Rb$_2$PtC$_2$ (10$\bar{1}$0) (P$\bar{3}$m1)/Ba$_3$As$_2$O$_8$ (0001) (R$\bar{3}$m) interface by ML-r2SCAN+rVV10 -> interface dipole Δ -0.20 eV
cubic Li$_2$HfZrSn$_2$Ir$_2$ in F$\bar{4}$3m by ML-DFT-r2SCAN -> E$_{form}$ (SOC) -0.78 eV per atom
tetragonal FrNbN$_2$ in I$\bar{4}$2d by ML-DFT-HSE06 -> predicted lowest direct energy gap with spin–orbit effects 2.74 eV
(111)-oriented cubic Cu$_3$Ca surface in Fm$\bar{3}$m by ML-DFT-r2SCAN -> direction-averaged surface stress (tensile positive) 1.63 N/m
tetragonal Sr$_2$Co$_3$As$_9$W$_6$ in P4mm by ML-DFT-r2SCAN -> saturation magnetic polarisation J$_s$ 0.013 T
cubic Rb$_3$BiSe$_3$ in P2$_1$3 by ML-r2SCAN+rVV10 -> Debye temperature 133 K
antifluorite dipotassium telluride, fluorine at the tellurium position by ML-r2SCAN+rVV10 with HSE06 band edges (remark: further charges may be stable) -> transition level ε(1+/0) measured down from the CBM 0.87 eV
triclinic CaAl$_8$Fe$_8$Sn$_7$O$_{32}$ in P$\bar{1}$ by ML-r2SCANh -> density ρ 4.93 g/cm³
tetragonal Tc$_2$AlGe$_3$ in P$\bar{4}$m2 by ML-DFT-PBEsol -> density ρ 8.24 g/cm³
melt-quenched amorphous B$_2$O$_3$–TeO$_2$–GeO$_2$–ZrO$_2$ (21.2 mol% B$_2$O$_3$, 41.2 mol% TeO$_2$, 20.6 mol% GeO$_2$, 17 mol% ZrO$_2$) by ML-r2SCAN with HSE06's shift (remark: a learned potential made the glass; this method failed a lab check) -> real part of the refractive index at 633 nm 1.889
rhombohedral AuTeSe$_2$ in R$\bar{3}$m by ML-DFT-r2SCAN -> predicted E$_g$ (with SOC) 0.00 eV
In$_{0.125}$Ga$_{0.875}$As$_{0.625}$Sb$_{0.375}$/AlAs on GaP(110) by ML-HSE06 + spin-orbit coupling -> predicted band gap of AlAs 1.35 eV
Sr3TiHf2(PO4)6 in R3 by ML-r2SCAN+U shifted to the HSE06 gap -> double refraction at long wavelengths 0.0133
AlVO4 in P-1, F on O's site, in the growth that favours it most by ML-r2SCAN with HSE06 band edges (remark: further charges may be stable) -> formation energy at the VBM for charge state 0 0.95 eV
I41md TaAs(101) on P3121 Te(10-10) by ML-r2SCAN+rVV10 with HSE06 band edges (remark: this method failed a lab check) -> p-type Schottky barrier height 0.08 eV
TiN(001) on WO3(010) (monoclinic tungsten trioxide structure) by ML-r2SCAN+rVV10 (remark: this method failed a lab check) -> effective work of adhesion min(W$_{sep}$, 2γ_metal) 1.21 J/m²